Values estimated by a neural network for possibly hypothetical materials (not simulated directly).

[ML-HSE06+SOC] In₀.₂₅Ga₀.₇₅As/Zn₀.₇₅Mg₀.₂₅S₀.₅₆₂₅Se₀.₄₃₇₅, strained to GaAs (001) (remark: this method failed a lab check): electron barrier from the first layer into the second = 0.48 eV
[ML-HSE06+SOC] Al₀.₈₁₂₅Ga₀.₁₈₇₅As/Si₀.₁₂₅Ge₀.₈₇₅, strained to Ge (001) (remark: this method failed a lab check): electron barrier from the first layer into the second = -0.07 eV
[ML-HSE06+SOC] InAs₀.₈₁₂₅Sb₀.₁₈₇₅/In₀.₆₂₅Al₀.₃₇₅As₀.₈₁₂₅Sb₀.₁₈₇₅, strained to AlAs₀.₃₁₂₅Sb₀.₆₈₇₅ (001) (remark: this method failed a lab check): electron barrier from the first layer into the second = 0.48 eV
[ML-HSE06+SOC] Al₀.₅₆₂₅Ga₀.₄₃₇₅As₀.₆₈₇₅Sb₀.₃₁₂₅/InP, strained to InAs (110) (remark: this method failed a lab check): electron barrier from the first layer into the second = -0.41 eV
[ML-HSE06+SOC] In₀.₁₂₅Ga₀.₈₇₅As/In₀.₆₂₅Ga₀.₃₇₅As, strained to In₀.₅₃₅Al₀.₄₆₅As (001) (remark: this method failed a lab check): electron barrier from the first layer into the second = -0.19 eV
[ML-HSE06+SOC] Al₀.₈₁₂₅Ga₀.₁₈₇₅N/In₀.₂₅Al₀.₇₅N, strained to Al₀.₂₅Ga₀.₇₅N (0001) (remark: this method failed a lab check): electron barrier from the first layer into the second = -1.01 eV
[ML-HSE06+SOC] InAs/In₀.₈₁₂₅Al₀.₁₈₇₅Sb, strained to InSb (110) (remark: this method failed a lab check): electron barrier from the first layer into the second = 1.13 eV
[ML-HSE06+SOC] In₀.₃₁₂₅Al₀.₆₈₇₅As₀.₃₁₂₅P₀.₆₈₇₅/In₀.₀₆₂₅Al₀.₄₃₇₅Ga₀.₅As, strained to GaAs (110) (remark: this method failed a lab check): electron barrier from the first layer into the second = 0.24 eV
[ML-HSE06+SOC] Si/In₀.₆₈₇₅Ga₀.₃₁₂₅As₀.₂₅P₀.₇₅, strained to Si₀.₇₅Ge₀.₂₅ (001) (remark: this method failed a lab check): electron barrier from the first layer into the second = 0.32 eV
[ML-HSE06+SOC] Al0.375Ga0.625As/Si0.75Ge0.25 on InP(001) (remark: this method failed a lab check): electron barrier from the first layer into the second = -0.61 eV
[ML-HSE06+SOC] GaAs/AlAs₀.₅P₀.₅, strained to In₀.₉₃₇₅Ga₀.₀₆₂₅P (110) (remark: this method failed a lab check): electron barrier from the first layer into the second = 0.38 eV
[ML-HSE06+SOC] GaAs₀.₃₁₂₅Sb₀.₆₈₇₅/In₀.₇₅Ga₀.₂₅As, strained to GaSb (001) (remark: this method failed a lab check): electron barrier from the first layer into the second = -0.52 eV
[ML-HSE06+SOC] Al0.9375Ga0.0625As/In0.5Al0.5P on GaAs(001) (remark: this method failed a lab check): electron barrier from the first layer into the second = -0.03 eV
[ML-HSE06+SOC] AlAs₀.₃₁₂₅P₀.₆₈₇₅/GaAs₀.₈₁₂₅P₀.₁₈₇₅, strained to In₀.₅₆₂₅Al₀.₄₃₇₅P (001) (remark: this method failed a lab check): electron barrier from the first layer into the second = 0.25 eV
[ML-HSE06+SOC] In0.3125Ga0.6875As0.75Sb0.25/GaAs0.75Sb0.25 on InP(001) (remark: this method failed a lab check): electron barrier from the first layer into the second = 0.13 eV
[ML-HSE06+SOC] Al₀.₂₅Ga₀.₇₅N/Mg₀.₁₂₅Cd₀.₁₂₅Zn₀.₇₅O, strained to ZnO (0001) (remark: this method failed a lab check): electron barrier from the first layer into the second = -0.75 eV